Surrogate-model predictions for possibly hypothetical materials:

a-Be0.8Si0.2O0.87N0.22 in contact with GaN | ML-r2SCAN with hybrid band edges (remark: a learned potential made the glass; this method failed a lab check) | conduction band discontinuity ΔE_c (positive if higher in the insulator) 3.09 eV
a-Zr0.9Ga0.1O1.95 in contact with SiGe | ML-r2SCAN with hybrid band edges, after melting in r2SCAN (remark: this method failed a lab check) | conduction band discontinuity ΔE_c (positive if higher in the insulator) 1.50 eV
a-La0.8In0.2O1.5 in contact with GaN | ML-r2SCAN with hybrid band edges (remark: a learned potential made the glass; this method failed a lab check) | conduction band discontinuity ΔE_c (positive if higher in the insulator) 0.84 eV
a-Be0.9Si0.1O1.1 in contact with Ge | ML-r2SCAN with hybrid band edges (remark: a learned potential made the glass; this method failed a lab check) | conduction band discontinuity ΔE_c (positive if higher in the insulator) 4.08 eV
a-Mg0.8La0.2O0.94N0.1 in contact with InAs | ML-r2SCAN with hybrid band edges (remark: a learned potential made the glass; this method failed a lab check) | conduction band discontinuity ΔE_c (positive if higher in the insulator) 2.67 eV
amorphous Si0.7Y0.3O1.85 on GaSb | ML-r2SCAN with hybrid band edges (remark: a learned potential made the glass; this method failed a lab check) | conduction band discontinuity ΔE_c (positive if higher in the insulator) 3.24 eV
a-Ge0.7Nb0.3O1.31N0.56 in contact with GaN | ML-r2SCAN with hybrid band edges (remark: a learned potential made the glass; this method failed a lab check) | conduction band discontinuity ΔE_c (positive if higher in the insulator) 0.77 eV
a-Hf0.8Al0.2O0.76N0.76 in contact with single-layer MoTe2 | ML-r2SCAN with hybrid band edges (remark: a learned potential made the glass; this method failed a lab check) | conduction band discontinuity ΔE_c (positive if higher in the insulator) 1.23 eV
amorphous Tb0.9Al0.1O1.5 on GaN | ML-r2SCAN with hybrid band edges (remark: a learned potential made the glass; this method failed a lab check; 4f levels left out) | conduction band discontinuity ΔE_c (positive if higher in the insulator) 1.40 eV
a-Ti0.7Sm0.3O1.59N0.18 in contact with GaN | ML-r2SCAN with hybrid band edges (remark: a learned potential made the glass; this method failed a lab check; 4f levels left out) | conduction band discontinuity ΔE_c (positive if higher in the insulator) 0.68 eV
a-Er0.6Si0.4O1.7 in contact with 4H-SiC | ML-r2SCAN with hybrid band edges (remark: a learned potential made the glass; this method failed a lab check; 4f levels left out) | conduction band discontinuity ΔE_c (positive if higher in the insulator) 1.33 eV
amorphous Ti0.9Mg0.1O1.9 on monolayer WSe2 | ML-r2SCAN with hybrid band edges (remark: a learned potential made the glass; this method failed a lab check) | conduction band discontinuity ΔE_c (positive if higher in the insulator) -0.22 eV